Machine-learning estimates, not calculations

When a complex of Cl substituting for O and Ca at a site normally held by Ti at nearest-neighbour separation in rutile TiO2 is calculated with ML-predicted HSE06 (remark: shallow levels aren't counted), the charge transition level (+3/+1) below the conduction band minimum is 2.91 eV.
When Br on N's site next to interstitial N in wurtzite GaN is calculated with estimated HSE06 (remark: shallow levels aren't counted), the +3/+2 level below the conduction band minimum is 2.75 eV.
We ran surrogate HSE06 on a nearest-neighbor pair of a N_i interstitial and a Ba_Zr substitution in monoclinic ZrO2 (P21/c) (remark: shallow levels aren't counted) and found that its depth of the -3/-4 level below the CBM is 1.03 eV.
When the Mg_Si-Se_Si pair in silicon is calculated with estimated HSE06 (remark: shallow levels aren't counted), the ε(+1/0) measured down from the conduction band edge is 1.06 eV.
We ran ML-estimated HSE06 on Ti substituting for Zn beside Fe replacing a Zn atom in wurtzite ZnO (P63mc) (remark: shallow levels aren't counted) and found that its +3/+2 thermodynamic level below the CBM is 1.72 eV.
When Mn in place of one Hf atom beside Mg in place of one Hf atom in monoclinic HfO2 is calculated with ML-HSE06 (remark: shallow levels aren't counted), the energy of the 0/-1 transition below the conduction band bottom is 4.23 eV.
When the F_C-P_C complex in C (Fd-3m) is calculated with ML-HSE06 (remark: shallow levels aren't counted), the E_C − ε(+3/+2) is 5.17 eV.
We ran estimated HSE06 on a nearest-neighbor pair of a Cu interstitial and a Cl_O substitution in corundum (Al2O3) (remark: shallow levels aren't counted) and found that its +4/+3 level below the conduction band minimum is 7.6 eV.